Machine-learning estimates, not calculations

compound; method; remark; result
Ta(110)/HfSi2(101) interface; ML-r2SCAN+rVV10; this method has passed no lab check, and failed one on pairs that react; ideal work of separation (W_sep) 4.1 J m⁻²
Be(0001) on Nb2C(01−12) (anti-CdI2 structure); ML-r2SCAN+rVV10; this method has passed no lab check, and failed one on pairs that react; ideal work of separation (W_sep) 3.2 J m⁻²
LaInO3(100)/MgGeAs2(110) junction; ML-r2SCAN+rVV10; -; separation work 1.4 J m⁻²
CsPbCl3(110)/LaAsTe(001) junction; ML-r2SCAN+rVV10; -; separation work 0.7 J m⁻²
ThN(100)/HfN(100) junction; ML-r2SCAN+rVV10; -; separation work 1.5 J m⁻²
Im-3m Nb(110) on Pm-3n Nb3Pt(110); ML-r2SCAN+rVV10; -; separation work 4.5 J m⁻²
Pm-3m Pd3Sn(100) on R-3m NaYS2(0001); ML-r2SCAN+rVV10; this method failed a lab check: work of separation; separation work 0.6 J m⁻²
YH2(111)/CdTe(111)A junction; ML-r2SCAN+rVV10; this method failed a lab check: work of separation; separation work 0.8 J m⁻²
AgMg(110)/PtSi(011) interface; ML-r2SCAN+rVV10; this method has passed no lab check, and failed one on pairs that react; ideal work of separation (W_sep) 2.2 J m⁻²
Sr(111)/B-terminated NbB2(0001) interface; ML-r2SCAN+rVV10; this method has passed no lab check, and failed one on pairs that react; ideal work of separation (W_sep) 2.8 J m⁻²
Be(0001)/YSi(010) junction; ML-r2SCAN+rVV10; -; separation work 2.3 J m⁻²
R-3c AlF3(01-12) on Fm-3m HoN(100); ML-r2SCAN+rVV10; -; separation work 0.7 J m⁻²
GdGaO3(100)/LaCrO3(100) junction; ML-r2SCAN+rVV10; -; separation work 3.2 J m⁻²
ThIr5(10-10)/δ-NbN(100) junction; ML-r2SCAN+rVV10; -; separation work 3.4 J m⁻²
Fm-3m SnTe(100) on R-3m NaRhO2(10-14); ML-r2SCAN+rVV10; -; separation work 1 J m⁻²
Imm2 Cu2GeTe3(121) on P6/mmm LaZn5(0001); ML-r2SCAN+rVV10; -; separation work 1.6 J m⁻²
Co2FeAl(111)/Bi2Te3(0001) junction; ML-r2SCAN+rVV10; this method failed a lab check: work of separation; separation work 2 J m⁻²
Im-3m Ta(100) on Pnma SrGd2O4(001); ML-r2SCAN+rVV10; this method failed a lab check: work of separation; separation work 2.7 J m⁻²
Co2Al9(101)/PbSe(110) junction; ML-r2SCAN+rVV10; this method failed a lab check: work of separation; separation work 1.3 J m⁻²
MnPt(001)/ZrRh3(100) junction; ML-r2SCAN+rVV10; -; separation work 5.5 J m⁻²
Cr(110)/MoB(112) interface; ML-r2SCAN+rVV10; this method has passed no lab check, and failed one on pairs that react; ideal work of separation (W_sep) 4.4 J m⁻²
TbNiSb(110)/MgSb2O6(001) junction; ML-r2SCAN+rVV10; -; separation work 3.3 J m⁻²
LaRh(001)/CuInSe2(110) junction; ML-r2SCAN+rVV10; this method failed a lab check: work of separation; separation work 1.9 J m⁻²
I4/mmm Pt2Si(101) on P63/mmc NiAs(10-11); ML-r2SCAN+rVV10; -; separation work 2.4 J m⁻²